# Neural-network predictions for real and hypothetical materials

ML-r2SCAN+U gives Ca1 Cl12 Mn5 (P3̄1m, #162) (at 300 K) a κ_L (isotopically pure) of 1.88 W/(m·K).
ML-r2SCAN+rVV10 predicts that Al1 I10 O4 Ta3 (Pmmn, #59) (at 300 K) has a κ_L (isotopically pure) of 1.66 W/(m·K).
ML-r²SCAN gives Y3Sc6Cu9O17 (P-6m2) (at 300 K) a κ_L (isotopically pure) of 7.5 W/(m·K).
ML-r²SCAN predicts that As2 Bi1 Cs5 Si1 (Pnma, #62) (temperature: 300) has an isotope-pure κ_ph at T = 300 K, averaged over directions (BTE, r2SCAN) of 0.240 W/(m·K).
ML-r²SCAN predicts that Fr1 O4 Re1 (I4₁/a, #88) (at 300 K) has a κ_L (isotopically pure) of 0.68 W/(m·K).
ML-r2SCAN+rVV10 gives MgGeN2 (P-4m2) (temperature: 300) an isotope-pure κ_ph at T = 300 K, averaged over directions (BTE, r2SCAN) of 120 W/(m·K).
ML-r²SCAN gives Ga5 S21 Sc9 (R3, #146) an isotope-pure κ_ph at T = 300 K, averaged over directions (BTE, r2SCAN) of 2.00 W/(m·K).
ML-r²SCAN gives Ba7 F48 Ir8 Zn1 (P1, #1) an isotope-pure κ_ph at T = 300 K, averaged over directions (BTE, r2SCAN) of 0.91 W/(m·K).
ML-r2SCAN+U gives Co1 F12 Fe2 Zn2 (P1̄, #2) (at 300 K) a κ_L (isotopically pure) of 3.9 W/(m·K).
ML-r2SCAN+rVV10 predicts that ordered AlGe₀.₅Si₀.₅Te₃ (Cc, #9) (temperature: 300) has an isotope-pure κ_ph at T = 300 K, averaged over directions (BTE, r2SCAN) of 0.99 W/(m·K).
ML-r²SCAN gives Ba3 Ca2 Ge2 N6 (C2/m, #12) (temperature: 300) an isotope-pure κ_ph at T = 300 K, averaged over directions (BTE, r2SCAN) of 2.05 W/(m·K).
ML-r²SCAN gives PbLaY3Ge3O13 (P63) (at 300 K) a κ_L (isotopically pure) of 1.10 W/(m·K).
ML-r²SCAN gives O4 Se3 (P3₁21, #152) (at 300 K) a κ_L (isotopically pure) of 0.91 W/(m·K).
ML-r²SCAN predicts that SnGeS2 (P23) (at 300 K) has a κ_L (isotopically pure) of 1.15 W/(m·K).
ML-r2SCAN+rVV10 gives In3 Mo6 S27 Sb1 (Cc, #9) an isotope-pure κ_ph at T = 300 K, averaged over directions (BTE, r2SCAN) of 1.18 W/(m·K).
ML-r²SCAN predicts that barium metaniobate (C2/c, #15) (temperature: 300) has an isotope-pure κ_ph at T = 300 K, averaged over directions (BTE, r2SCAN) of 3.2 W/(m·K).
ML-r²SCAN gives At3 Ba3 F5 Ge2 Mg5 O8 (P2₁/c, #14) (at 300 K) a κ_L (isotopically pure) of 1.22 W/(m·K).
ML-r²SCAN predicts that Ba1 Hg2 La6 O12 (P1, #1) (temperature: 300) has an isotope-pure κ_ph at T = 300 K, averaged over directions (BTE, r2SCAN) of 2.22 W/(m·K).
ML-r²SCAN predicts that BaNaB9WO18 (R3c) (temperature: 300) has an isotope-pure κ_ph at T = 300 K, averaged over directions (BTE, r2SCAN) of 1.11 W/(m·K).
ML-r2SCAN+rVV10 predicts that Pd2ThS4 (I41/a) (at 300 K) has a κ_L (isotopically pure) of 5.3 W/(m·K).
ML-r2SCAN+rVV10 gives BaCaAuAs (F-43m) (at 300 K) a κ_L (isotopically pure) of 0.82 W/(m·K).
ML-r²SCAN gives Be3 C1 Mg2 N2 (P2₁/c, #14) (at 300 K) a κ_L (isotopically pure) of 13.1 W/(m·K).
ML-r2SCAN+rVV10 predicts that copper strontium tin selenide (I222, #23) (at 300 K) has a κ_L (isotopically pure) of 0.79 W/(m·K).
ML-r²SCAN gives B1 F1 K1 O4 Ta1 (Cc, #9) (at 300 K) a κ_L (isotopically pure) of 1.91 W/(m·K).
ML-r2SCAN+rVV10 predicts that Mo17 S36 Tc1 (Amm2, #38) (temperature: 300) has an isotope-pure κ_ph at T = 300 K, averaged over directions (BTE, r2SCAN) of 39 W/(m·K).
ML-r²SCAN gives Sr3Lu4O9 (R3) (at 300 K) a κ_L (isotopically pure) of 3.4 W/(m·K).
ML-r2SCAN+rVV10 predicts that K1 Se4 Si1 Y1 (P2₁, #4) (at 300 K) has a κ_L (isotopically pure) of 0.79 W/(m·K).
ML-r²SCAN predicts that Cd2 S4 Si1 (I4̄2m, #121) (at 300 K) has a κ_L (isotopically pure) of 4.4 W/(m·K).
ML-r²SCAN gives boron trisulfide (Imm2, #44) (at 300 K) a κ_L (isotopically pure) of 58 W/(m·K).
ML-r²SCAN gives La2 Mg1 N8 Sn4 (Pna2₁, #33) (temperature: 300) an isotope-pure κ_ph at T = 300 K, averaged over directions (BTE, r2SCAN) of 4.3 W/(m·K).
ML-r2SCAN+rVV10 gives S8 Sr1 V4 (R3m, #160) an isotope-pure κ_ph at T = 300 K, averaged over directions (BTE, r2SCAN) of 2.62 W/(m·K).